Properties predicted by machine learning for possibly hypothetical materials (not first-principles results):

At the ML-r²SCAN level, a ScPtRa2O6(100) slab in #225 shows a workfunction of 3.56 eV.
At the ML-r²SCAN level, the (112) surface of Ta2NbMg in I4/mmm shows a workfunction of 4.34 eV.
According to ML-r²SCAN, the (10-17) surface of ThTi2 in R-3m has a workfunction of 3.43 eV.
According to ML-r²SCAN, a La3SiN(100) slab in #62 has a workfunction of 2.30 eV.
According to ML-r²SCAN, the (001) surface of Sc2Zn3 in I4/mmm has a workfunction of 3.81 eV.
According to ML-r²SCAN, a CoZr3B(010) slab in #63 has a workfunction of 3.60 eV.
According to ML-r²SCAN, the (02-27) surface of Ba6Pt2Se in R3 has a workfunction of 2.28 eV.
At the ML-r²SCAN level, the (102) surface of RuZn2Al7 in P4/mnc shows a workfunction of 4.21 eV.